A fitted model's guesses for real and hypothetical materials (not calculations):

Crystal  Symmetry  System  Method  Remark  Result
MgZn4InAlO8  #10  at 300 K  ML-r2SCAN  -  lattice thermal conductivity κ_pure of isotopically pure material 16.4 W/m-K
ScRePt  #74  -  ML-r2SCAN  -  estimated band-gap energy 0.00 eV
BeSnAs2  #122  substitutional Li on the Be site (LiBe)  ML-DD-RSH-CAM  further charges may be stable  acceptor ionization energy (0/-) 0.02 eV
Tb3CuSiSe7  P63  Rh on Cu's site, in the growth that favours it most  ML-r²SCAN with HSE06 band edges  further charges may be stable  energy of defect formation with the Fermi level at the gap centre 1.27 eV
amorphous N74B26 oxide  -  -  ML-r2SCAN  a learned potential made the glass  static dielectric constant ε_0 6.42
film of scandium on beryllium telluride (001)  -  -  ML-r2SCAN  -  interface energy per unit area -1.06 J/m²
V2SnGe3O8F2  P1  (01-1) surface, from the bulk band edges  ML-r2SCAN  -  ionization potential 5.44 eV
iridium diphosphide  #14  substitutional Si on the P site (SiP)  ML-HSE06  further charges may be stable  (+/0) thermodynamic transition level above the valence band edge 0.05 eV
YInAs2  #156  interstitial As (As(i))  ML-HSE06  further charges may be stable  acceptor ionization energy (0/-) 0.39 eV
InGe4  C2/m  -  ML-r2SCAN  -  plasma frequency 3.58 eV
P6/mmm LaGa2 (10-12) contact to Fmmm Rb2P3 (111)  -  -  ML-r²SCAN+rVV10 with HSE06 band edges  this method failed a lab check  E_c − E_F at the interface 0.36 eV
indium–amorphous alumina interface  -  -  ML-r2SCAN  a learned potential made the glass; this method failed a lab check  eWF 3.90 eV
Rb4LiSn8TeI3Br16  P1  -  ML-HSEsol  -  clamped-ion dielectric permittivity ε(∞) 4.80
amorphous silicon-carbon-nitrogen (13 at.% Si, 76 at.% C and 11 at.% N)  -  -  ML-r2SCAN  a learned potential made the glass  density (d) 4.16 g/cc
Mg3Nb3CoMoN5  #63  neutral vacant N site (VN), N-rich  ML-r2SCAN  -  formation enthalpy 2.87 eV
junction between GaAsP (P content 50%) and Al0.0625Ga0.9375As0.0625Sb0.9375 on a (001) AlAs0.9375P0.0625 substrate  -  -  ML-HSE06 + spin-orbit coupling  this method failed a lab check  ΔE_c (Al0.0625Ga0.9375As0.0625Sb0.9375 relative to GaAs0.5P0.5) -0.07 eV
LiBeCoS3  #15  -  ML-r2SCAN  without LO-TO splitting  top zone-centre optical mode 585 cm-1
K3Hf4Zr2As3N6  #115  -  ML-r2SCAN  -  bulk modulus B_0 81 GPa
La2CuPd5S8  #47  -  ML-LDA  -  ΔH_f -0.99 eV atom⁻¹
C10H14  #14  -  ML-r²SCAN+rVV10  -  bulk modulus B_0 11.4 GPa
BaGeTe3  #12  -  ML-r2SCAN  -  electron effective mass 0.52 m0
Hf2Ga3Al  Cmmm  -  ML-r2SCAN  -  bulk modulus B_0 119 GPa
two-layer Zr2SiAsTe2  -  -  ML-r²SCAN+rVV10  this method failed a lab check  interlayer separation energy 0.412 J/m²
film of chromium monoboride on O-terminated diamond (111)  -  -  ML-r2SCAN  -  interface energy per unit area -3.57 J/m²